compound; space group; system; theory; remark; result
monoclinic CaAg2HfO4; P2/c, no. 13; H replacing O, in the growth limit that most favours this defect; ML-r2SCAN with HSE06 band edges; further charges may be stable; formation energy ΔE_f with the Fermi level at the center of the bandgap 2.8 eV
orthorhombic In3SnMoO7; Pbam, no. 55; -; ML-HSE06; -; electronic dielectric constant 5.0
tetragonal La2MoO6; P4_2/mnm, no. 136; -; ML-HSE06, on the structure from r2SCANh; -; ε_∞ (HSE06) 4.5
amorphous Al0.73Sn0.17Hf0.1Ox; -; -; ML-r2SCAN; a learned potential made the glass; static dielectric constant 11
ReY in contact with a-HfO2, with 2 interfacial O atoms per nm²; -; -; ML-r2SCAN; "a learned potential made the glass; this method failed a lab check"; effective metal work function 3.3 eV
amorphous S0.52Ge0.24As0.24; -; -; ML-r2SCAN+D3; a learned potential made the glass; predicted band gap E_g excluding band-tail states 1.9 eV
single-layer SnO/Zr(0001) interface; -; -; ML-r2SCAN+rVV10 with HSE06 band edges; this method failed a lab check; electron Schottky barrier 1.6 eV
Y3Sn in contact with a-Al2O3; -; -; ML-r2SCAN; a learned potential made the glass; unrelaxed work of adhesion 3.1 J m⁻²
orthorhombic Th2TeS2(210); Pnma, no. 62; -; ML-r2SCAN; -; surface energy σ 0.7 J m⁻²
orthorhombic La2BiAsO6; Cmc2_1, no. 36; -; ML-r2SCAN; -; bulk modulus B 64 GPa
tetragonal Sc2MgGeN; P4/mmm, no. 123; -; ML-r2SCAN; -; E_form -1.1 eV per atom
Ca3Cu2O4Cl2 (2L); -; -; ML-r2SCAN+rVV10; this method failed a lab check; work of adhesion (W_ad) 0.32 J m⁻²
H impurity in Cu at T = 900 K; -; -; ML-r2SCAN; -; GB segregation free energy -0.2 eV
tetragonal CoFeN2; P4/m, no. 83; -; ML-r2SCAN; -; average linear thermal expansion coefficient at 300 K 4 ppm/°C
amorphous Si0.8Ga0.2O1.63N0.18 on 4H-SiC; -; -; ML-r2SCAN with hybrid band edges; "a learned potential made the glass; this method failed a lab check"; ΔE_c (insulator relative to the semiconductor) 1.8 eV
tetragonal ordered Mg0.5Zn0.5Te; P-4m2, no. 115; -; ML-r2SCAN; -; electronic dielectric constant 6.2